Predictions of a model fitted to DFT (not simulated directly).

Formula  Space group  Case  Theory  Four phonon percent of heat carrying phonons scattering
Ba3PaAs3O  Pnma  at 300 K  ML-r²SCAN+rVV10  7
Sr4ON2  C2/m  at 300 K  ML-r²SCAN  10